Estimates, from a fitted model

For each compound: ML-estimated ΔH_f [eV/atom]; ML-estimated hardness [GPa]
Rb₂TeS₄: -0.73, 1.06
Sr₂Pd₁₃O₂₂: -0.8, 10.0
V₂S₅ (P4/mbm, No. 127): -0.8, 3.29
K₆Cl₄O: -2.0, 0.61
SrHfP₂Pd₃O₁₄: -2.0, 8.0
RbHoZr₂TiS₈: -1.8, 2.86
NaAlCr₂O₈: -2.1, 5.7
Cs₂Ti₀.₃Sn₀.₇Br₆: -1.5, 0.76
In₆Br₇: -0.76, 0.460
I4/mmm Tl(KS)2: -1.0, 0.74
Li₃Gd₃TeH₁₀: -0.71, 3.38
Na₂ZrO₃: -2.9, 4.47
LiRhS2: -0.9, 3.32
CdP: -0.17, 2.93
PbAg₂SnS₄: -0.37, 1.14
CoSi₃: -0.19, 9.4